Calculated results with some random noise added

Within approximate HSE06, a nearest-neighbor pair of oxygen on the selenium site and niobium substituting for tungsten in 2H-WSe2 (P63/mmc) is found to have a neutral binding energy of 0.82 eV.
Within approximate HSE06, Mn occupying one Ga site as a nearest neighbour of substitutional Al on the Ga site in wurtzite GaN (P63mc) is found to have a binding energy (positive if they attract) (Fermi level at the valence band's top) of -0.03 eV.
The La_Al substitutional defect adjacent to the Ti_Al substitutional defect in corundum (Al2O3) was studied in approximate HSE06, where its pair binding energy at total charge -2 equals 0.57 eV.
Within approximate HSE06, Si on the Zr sublattice immediately neighbouring the O_i defect in monoclinic ZrO2 is found to have a binding energy of the pair in charge state -2 of 0.83 eV.